Crystal  Symmetry  Functional  Predicted E_g [eV]
Li2Cd3GeTe3Se2S  P1  an ML model of an optimally tuned hybrid with spin-orbit coupling  2.08
Cs2Te2H30C15N10O11  P1  ML-HSE06 hybrid DFT  3.31
In2SnS4  C2/m  ML-evGW0  1.08
InGaSi2C2N2  Cmcm  ML-G0W0 with spin-orbit coupling  2.84
CaMgCl4  P21/c  ML-HSE06 hybrid DFT  6.76
RbTi(HF2)F4  P-1  ML-HSEsol  7.11
FrRb7Br8  P3m1  ML-HSE06 hybrid DFT  5.23
BaSrCdAsP  Cmc21  ML-HSE06 hybrid DFT  1.35
SrSc2O4  Aem2  ML-HSE06 hybrid DFT  4.82
Sr4La7LuO16  P-1  ML-PBE0  5.71
Ni(IO3)2  P3  ML-HSE06 hybrid DFT  4.25
ScMn2Cr2NiO8  P21  ML-HSE06 hybrid DFT  2.94
Ba2CaBBrO4  P-1  ML-HSE06 hybrid DFT  5.39
Ba6HfO8  Fm-3m  ML-HSE06 hybrid DFT  3.88
P2Te2Se  P32  ML-G0W0 with spin-orbit coupling  1.34
Pd11Cd6Sb12  C2/m  ML-HSE06 hybrid DFT  0.00